Compound & Symmetry & System & Method & Work function φ [eV] \\
\hline
U3CeS4 & P63/mmc & (10-10) surface & ML-r2SCAN & 2.93 \\
Ca7YZn7Si8 & P-3 & (0001) surface & ML-r2SCAN & 2.41 \\